1. non-crystalline Al2O3-La2O3-Ta2O5 (molar ratio 38:33:29): ML-r²SCAN+rVV10 (remark: a learned potential made the glass) Young's modulus 98 GPa
2. non-crystalline Te60Mg26Sb14: ML-r²SCAN+rVV10 (remark: a learned potential made the glass) Young's modulus 27.1 GPa